Learned estimates of DFT results for possibly hypothetical materials:

Calculations on Ti2V2C3 (#18) with ML-r2SCAN yield a plasma energy in r2SCAN of 2.3 eV.